Estimated by a model fitted to DFT

## o-HfO2 (Pca21), 1NN complex of a single In atom replacing Hf with Lu substituting for Hf
ML-HSE06 results
binding energy (positive if they attract) (between neutral defects): 0.79 eV